Machine-learning estimates for known or invented materials.

β-Ga2O3(-201) contacted by CoSn2 by ML-r2SCAN => energy per unit interface area 0.86 J m⁻²
junction between Ba0.5Sr0.5Sn0.5Ge0.5O3 and BiSc0.75Ga0.25O3 on SrTiO3(001) by an ML model of a dielectric-dependent hybrid + spin-orbit coupling (remark: this method failed a lab check) => conduction band offset ΔE_c (positive if lower in Ba0.5Sr0.5Sn0.5Ge0.5O3) 2.05 eV
Sr3La2MnCo3O15 (No. 9) by ML-r²SCAN+U => predicted bandgap energy 0.00 eV
In2Ca5Bi3 (No. 155), v_{Bi}[0], at the Bi-rich extreme by ML-r2SCAN => formation energy 2.06 eV
Cs2SnBr5Cl (No. 107) by ML-r²SCAN+D4 => bulk modulus 13.3 GPa
ordered W0.5Mo0.5S2 (No. 35), v_{S} by ML-HSE06 (remark: further charges may be stable) => (0/-) thermodynamic transition level above the valence band edge 0.92 eV
Ba2FeF6 (No. 64) by ML-HSE06 => predicted bandgap energy 4.19 eV
La(001) on scheelite-structured LiYF4(101) by ML-r²SCAN+rVV10 (remark: this method failed a lab check) => interfacial work of separation 0.70 J m⁻²
1L WSSe (S side down)/Au(110) interface by ML-r²SCAN+rVV10 with HSE06 band edges (remark: this method failed a lab check) => n-type Schottky barrier 0.48 eV
Y2FeCu16Ge5Au4 (No. 43), Fe_Ge–Ge_Fe double antisite, charge: 0 by ML-r2SCAN => formation energy of a pair of neighbouring anti-site defects 0.40 eV
BaCaAl4O8 (Imm2) by ML-r2SCAN => hole effective mass m_h* 5.6 m₀
bilayer MnTe2 by ML-r²SCAN+rVV10 (remark: this method failed a lab check) => work of adhesion 0.384 J m⁻²
Cs2KLiIrO4 (No. 15) by ML-r2SCAN => conduction-band effective mass 19.3 m₀
Ni3Cd2Al2 (No. 139) by ML-PBEsol => bulk modulus 119 GPa
glassy 80.2SiO2–12Al2O3–7.8La2O3 (mol%) by ML-r2SCAN (remark: a learned potential made the glass) => predicted gap with tail states 4.38 eV
Mg2ScAl3Ge2N8 (No. 121) by ML-r2SCAN => conduction-band effective mass 0.38 m₀